Predictions of a model fitted to DFT for known or invented materials.

Calculations on amorphous GaSbSeS (atomic ratio Ga:Sb:Se:S = 14:40:5:41) with ML-r2SCAN+rVV10 (remark: a learned potential made the glass) yield a Young's modulus of 29.3 GPa.
Calculations on the VSn$_2$/GaN(0001) metal-semiconductor junction with ML-r²SCAN yield a specific interface energy γ$_i$ of 1.28 J m⁻².
With ML-r²SCAN, we obtain for Li5Ti14V2BiO37 in Cc (remark: without LO-TO splitting) a top zone-centre optical mode of 916 cm-1.
With ML-r²SCAN, we obtain for Na2Sr(O2)2 in I-42d a high-frequency dielectric constant ε$_∞$ (r2SCAN) of 2.75.
Calculations on the (201) surface of CsAlH5As3O12 in Cc with ML-r²SCAN yield an E$_{surf}$ of 0.46 J m⁻².
Calculations on Ba2AgZrS5 in Cm with ML-r2SCAN+rVV10 yield a formation enthalpy of -1.72 eV per atom.
Calculations on Mn2Pd5Cd in C2/m with ML-r²SCAN yield an incompressibility of 146 GPa.
With ML-RPBE, we obtain for a (10$\bar{1}$0)-oriented surface of AuTi in P$\bar{3}$, trigonal an E$_{ads}$ of CO (RPBE) of -1.87 eV.